These calculated values have been blurred a little, so none is exact.

For Tc-doped Ta at 600 K, the approximate r²SCAN grain-boundary segregation free energy ΔG_seg is -0.2 eV.
Modelling Mg-doped Rh at 600 K with approximate r²SCAN, one finds that the grain-boundary segregation free energy ΔG_seg is about -0.62 eV.
The approximate r²SCAN number for the grain-boundary segregation free energy ΔG_seg of Pt-doped Au at 850 K is about 0.07 eV.
The approximate r²SCAN result for the grain-boundary segregation free energy ΔG_seg of La-doped Ta at 650 K is -1.17 eV.
Approximate r²SCAN | Tc-doped Ru at 600 K | grain-boundary segregation free energy ΔG_seg | about 0.0 eV
For Cl in Ir at 550 K, the approximate r²SCAN grain-boundary segregation free energy ΔG_seg is -1.94 eV.
As for O-doped Mo at 900 K, the grain-boundary segregation free energy ΔG_seg with approximate r²SCAN comes out at -2.67 eV.
In approximate r²SCAN, the grain-boundary segregation free energy ΔG_seg associated with H in Cu at 850 K is -0.25 eV.
The entry for Ba-doped Cu at 650 K records the approximate r²SCAN grain-boundary segregation free energy ΔG_seg as about -2.18 eV.
The approximate r²SCAN grain-boundary segregation free energy ΔG_seg for Sn-doped Ru at 450 K is about -0.62 eV.
Note on Ti in Pt at 500 K: grain-boundary segregation free energy ΔG_seg with approximate r²SCAN is about -0.1 eV.
If approximate r²SCAN is used for Al in Rh at 500 K, the resulting grain-boundary segregation free energy ΔG_seg is -0.2 eV.
The approximate r²SCAN grain-boundary segregation free energy ΔG_seg for K-doped Co at 400 K is about -2.36 eV.
Approximate r²SCAN grain-boundary segregation free energy ΔG_seg for Sc-doped Ti at 450 K: -0.10 eV.
Using approximate r²SCAN, we find that the grain-boundary segregation free energy ΔG_seg for Cu-doped Rh at 400 K is about -0.07 eV.
Checked the approximate r²SCAN grain-boundary segregation free energy ΔG_seg for Re-doped Rh at 500 K and got -0.05 eV.
The grain-boundary segregation free energy ΔG_seg obtained with approximate r²SCAN for C in Al at 850 K is -0.4 eV.
At the approximate r²SCAN level, the grain-boundary segregation free energy ΔG_seg for Hf-doped Ru at 550 K is about -0.66 eV.
